{"formula": "CuAu(101) on MgF2(110) (rutile structure)", "xc": "ML-r2SCAN+rVV10 with HSE06 band edges", "φBn [eV]": 3.2}